ML estimates for possibly hypothetical materials.

| compound | space group | theory | remark | result |
|---|---|---|---|---|
| Mn2PH8NF6 | Pnma | ML-r²SCAN+U and HSE06 | - | electronic permittivity 2.2 |
| RuB2 contact to AlGaN2(000-1) | - | ML-r²SCAN with HSE06 band edges | this method failed a lab check | electron barrier 1.2 eV |